Estimates for ideal, clean interfaces

hexagonal Zr (0001)/hexagonal LaGa$_2$ (10$\bar{1}$2) interface by ML-r2SCAN+rVV10 -> work of separation 2.6 J/m²
I4/mcm CoSn2(110) on Fm-3m Pt(100) by ML-r2SCAN+rVV10 -> work of separation 3.6 J/m²
cubic BaSnO$_3$ (100)/tetragonal K$_2$MgH$_4$ (001) interface by ML-r2SCAN+rVV10 -> work of separation 1.9 J/m²
cubic NbRh$_3$ (111)/orthorhombic LaGaO$_3$ (110) interface by ML-r2SCAN+rVV10 (remark: this method failed a lab check: work of separation) -> work of separation 1.9 J/m²
orthorhombic TiB (001)/cubic LiF (100) interface by ML-r2SCAN+rVV10 (remark: this method failed a lab check: work of separation) -> work of separation 0.8 J/m²
Fm-3m TiN(100) on P21/m Pt6Si5(001) by ML-r2SCAN+rVV10 -> work of separation 1.8 J/m²
triclinic HfZrO$_4$ (110) [baddeleyite (110)]/monoclinic ZrO$_2$ (110) interface by ML-r2SCAN+rVV10 -> work of separation 3.5 J/m²
cubic LaB$_6$ (111)/cubic Ti$_3$InN (100) interface by ML-r2SCAN+rVV10 -> work of separation 2.5 J/m²
Pm-3m NdHg(100) on I-42m Cu2CdSnS4(001) by ML-r2SCAN+rVV10 (remark: this method failed a lab check: work of separation) -> work of separation 3.1 J/m²
hexagonal NiSb (10$\bar{1}$1)/cubic FeRh (111) interface by ML-r2SCAN+rVV10 -> work of separation 3.6 J/m²
cubic PdCu$_3$ (111)/cubic HfB$_{12}$ (111) interface by ML-r2SCAN+rVV10 -> work of separation 4.2 J/m²
tetragonal Nb$_3$Si$_2$ (100)/cubic Al (111) interface by ML-r2SCAN+rVV10 -> work of separation 3.3 J/m²
cubic PdCu$_3$ (100)/tetragonal NbGa$_3$ (001) interface by ML-r2SCAN+rVV10 -> work of separation 4.1 J/m²
Pm-3m MgAg(110) on Pm-3m LuPd(111) by ML-r2SCAN+rVV10 -> work of separation 2.2 J/m²
rhombohedral NaHoS$_2$ (0001)/cubic SiGe (110) interface by ML-r2SCAN+rVV10 -> work of separation 0.3 J/m²
cubic TaC (100)/tetragonal InGaP$_2$ (100) [zincblende (110)] interface by ML-r2SCAN+rVV10 (remark: this method failed a lab check: work of separation) -> work of separation 1 J/m²
rhombohedral CaSnF$_6$ (01$\bar{1}$2)/cubic CsAu (110) interface by ML-r2SCAN+rVV10 -> work of separation 0.5 J/m²
monoclinic MgV$_2$O$_6$ (001)/rhombohedral RhF$_3$ (01$\bar{1}$2) interface by ML-r2SCAN+rVV10 -> work of separation 1.5 J/m²
Fm-3m Ir(110) on P63/mmc LiO(11-20) by ML-r2SCAN+rVV10 (remark: this method failed a lab check: work of separation) -> work of separation 3.8 J/m²
orthorhombic ZrGe (010)/hexagonal C (0001) interface by ML-r2SCAN+rVV10 -> work of separation 0.7 J/m²
cubic NdPt$_2$ (110)/cubic CaS (100) interface by ML-r2SCAN+rVV10 (remark: this method failed a lab check: work of separation) -> work of separation 1.3 J/m²
orthorhombic YGe$_3$ (010)/orthorhombic Gd$_3$GaO$_6$ (110) interface by ML-r2SCAN+rVV10 (remark: this method failed a lab check: work of separation) -> work of separation 1.5 J/m²
tetragonal Ba$_2$Nb$_5$O$_9$ (001)/cubic ScPt$_3$ (110) interface by ML-r2SCAN+rVV10 -> work of separation 2 J/m²
trigonal AgScSe$_2$ (10$\bar{1}$2)/rhombohedral CaGa$_2$As$_2$ (10$\bar{1}$4) interface by ML-r2SCAN+rVV10 -> work of separation 1.1 J/m²
Pm-3m CoGa(110) on I4/mcm W2B(001) by ML-r2SCAN+rVV10 -> work of separation 4.6 J/m²
Sr (001)/LaB$_6$ (111) (calcium hexaboride type) interface by ML-r2SCAN+rVV10 (remark: this method has passed no lab check, and failed one on pairs that react) -> work of separation 1.3 J/m²
tetragonal Cr$_5$B$_3$ (101)/orthorhombic YGe$_3$ (010) interface by ML-r2SCAN+rVV10 -> work of separation 4 J/m²
Ti(0001) on In2O3(11−20) (corundum structure) by ML-r2SCAN+rVV10 (remark: this method failed a lab check: a work of adhesion's change between two substrates) -> work of separation 5.5 J/m²
cubic ScB$_{12}$ (110)/cubic YZn (100) interface by ML-r2SCAN+rVV10 -> work of separation 4.1 J/m²
cubic Ti$_3$InN (100)/tetragonal MgSiAs$_2$ (101) interface by ML-r2SCAN+rVV10 (remark: this method failed a lab check: work of separation) -> work of separation 2.3 J/m²
Fd-3m HfMo2(111) on P63/mmc Pm(0001) by ML-r2SCAN+rVV10 -> work of separation 3.4 J/m²
tetragonal MoSi$_2$ (001)/tetragonal K$_2$UO$_4$ (001) interface by ML-r2SCAN+rVV10 (remark: this method failed a lab check: work of separation) -> work of separation 0.4 J/m²